We used a machine-learned model to estimate what the named method would give for every value below; these are not calculations or measurements. Some random noise has been added.

Entry for a defect pair of a Ni atom occupying a La lattice site and vanadium at an interstitial site in A-lanthanum oxide: surrogate HSE pairing energy for neutral defects (positive = bound) = 3.70 eV.
For a film of NiAl(110) on N-terminated TaN(11-21) (ε-TaN type) with 1/3 ML of silicon at the interface (remark: this method has passed no lab check, and failed one on pairs that react), we find the surrogate r2SCAN+rVV10 relaxed work of separation to be about 2.53 J/m2.
With exchange and correlation described by surrogate r²SCAN, the segregation energy (minimum dopant energy over interface sites minus its energy within the semiconductor) for gold at an interstitial site where Hf$_{5}$Ge$_{3}$ (Mn5Si3 type) meets Si(001) (remark: an idealized interface) is -3.0 eV.
Here the incremental binding energy (separate cluster and interstitial minus the combined complex, all neutral) for the C_i defect added to a cluster of one Se substituted next to a vacancy in Ge is given by surrogate HSE as 3.7 eV.
The surrogate HSE result for the association energy (positive = bound) for neutral pair from neutral constituents of W on Hf's site next to interstitial Pd in monoclinic HfO2 (P21/c) is 3.68 eV.
Surrogate r²SCAN puts the interfacial dopant segregation energy for interstitial zirconium at the interface between Mo$_{3}$Ge and Si(111) (remark: an idealized interface) at about -3.7 eV.
Density functional theory with surrogate r²SCAN puts the work of separation after relaxation for Mo(110) on Si-terminated FeSi-type CoSi(111) with an amount of nitrogen equivalent to 0.57 ML where the two meet (remark: not checked against measurements) at about 2.4 J/m2.
For the binding energy (positive if they attract) (between neutral defects) of the Cr_i–Zr_i complex in ceria (cerium(IV) oxide) (Fm-3m), surrogate HSE yields 0.95 eV.
Surrogate r²SCAN | the interface between Al(111) and B-terminated aluminium diboride-type AlB$_{2}$(0001) containing an amount of nitrogen equivalent to 0.15 ML (remark: not checked against measurements) | relaxed separation work | 1.8 J/m2
Note on H in an interstitial position adjacent to Hf at the B position in h-boron nitride (P6₃/mmc, No. 194): binding energy (positive if they attract) (between neutral defects) with surrogate HSE is 2.2 eV.
According to surrogate r²SCAN, the segregation energy (dopant energy at the best interface site minus that inside the semiconductor) for Zn on Si(111) with one gallium atom in place of a host Si atom at the interface (remark: an idealized interface) equals -0.6 eV.
When an overlayer of Pd(001) on ZrO$_{2}$(101) (tetragonal zirconia type) with a sheet density of 3.3e14 chlorine atoms per cm² at the buried interface (remark: this method failed a lab check: a work of adhesion's change between two substrates) is treated with surrogate r2SCAN+rVV10, the relaxed film-substrate work of separation is 0.5 J/m2.
The surrogate HSE prediction for the Eb (neutral defects, > 0 is attractive) of a nearest-neighbor Cd_{Ge}–Zr_{Ge} pair in zinc-blende Si0.5Ge0.5 (an ordered alloy) is about 0.8 eV.
For the binding energy of the complex (positive = bound) for neutral defects of a complex of Te incorporated on the N sublattice and Se incorporated on the N sublattice in wurtzite GaN, surrogate HSE yields 0.0 eV.
Going by surrogate HSE, the E_bind for neutral pair from neutral constituents (positive = bound) for Hf on Zn's site next to interstitial Zr in zinc-blende ZnSe (F-43m) should be 0.52 eV.
Modelling a pair made of Na substituting for Ge and Fe in an interstitial position (Na_Ge–Feᵢ) in zinc-blende Si₀.₅Ge₀.₅ (ordered alloy) with surrogate HSE, one finds that the binding energy (isolated defects minus complex) for neutral defects is 2.6 eV.
